At the ML-r2SCAN+rVV10 with HSE06 band edges level, P replacing As in silicon monoarsenide (SiAs) (C2/m, monoclinic) (under the most favorable growth conditions for the defect) (remark: further charges may be stable) shows an E_form (EF at midgap) of -0.01 eV.
According to ML-r²SCAN, YbCdBi2P4 (I-4) has a mean linear CTE at room temperature of 9.5 ppm/°C.